BeZr4B7 (space group P6/mmm); ML-r²SCAN; intrinsic resistivity at 300 K: 8.9 μΩ·cm
Sr4BiO13P3(010) (space group P21/m), from the bulk band edges; ML-HSE; E_vac − E_VBM: 6.99 eV